Rough figures, taken from calculations and perturbed at random.

For the (Si_Sb + Si_Sb) complex in GaSb, the binding energy E_b for neutral defects (isolated defects minus complex) at the approximate HSE06 level of theory is about -0.08 eV.
For reference, the approximate HSE06 binding energy E_b for neutral defects (isolated defects minus complex) for the (Hf_Si + P_Si) complex in β-N4Si3 is 1.16 eV.
As for the (Mg_Hf + W_Hf) complex in monoclinic HfO4Zr (Pc, #7, alloy with ordered site occupancy) (remark: the host may rearrange around Mg_Hf(0)), the binding energy E_b for neutral defects (isolated defects minus complex) with approximate HSE06 comes out at 5.56 eV.
[approximate HSE06] The binding energy E_b for neutral defects (isolated defects minus complex) for the (Ca_Ga + Cd_Ga) complex in GaN is about 0.67 eV.
The approximate HSE06 value of the binding energy E_b for neutral defects (isolated defects minus complex) for the (Al_Si + O_C) complex in 4H-CSi is about 3.5 eV.
For the binding energy E_b for neutral defects (isolated defects minus complex) for the (V_La + V_O) complex in hexagonal La2O3 (remark: the host may rearrange around v_La–v_O(0); the host may rearrange around v_La(0)), the approximate HSE06 value is about 5.45 eV.
When the (F_O + Sr_Hf) complex in monoclinic HfO2 (remark: the host may rearrange around Sr_Hf(0)) is treated with approximate HSE06, the binding energy E_b for neutral defects (isolated defects minus complex) is about 4.83 eV.
In the case of the (Ba_Hf + N_O) complex in monoclinic HfO2 (P21/c, #14) (remark: Ba_Hf–N_O(0) has rearranged away from the named sites; the host may rearrange around Ba_Hf–N_O(0); the host may rearrange around Ba_Hf(0)), the binding energy E_b for neutral defects (isolated defects minus complex) from approximate HSE06 is 2.56 eV.
